Machine-learning estimates, not calculations

{"compound": "ZrSiSe(001)/NdRhO3(100)", "method": "ML-r2SCAN+rVV10", "remark": "this method failed a lab check: work of separation", "W_sep [J m-2]": 0.82}
{"compound": "Pm-3n Nb3Te(110) on Fm-3m Na2S(110)", "method": "ML-r2SCAN+rVV10", "remark": "this method failed a lab check: work of separation", "W_sep [J m-2]": 1.33}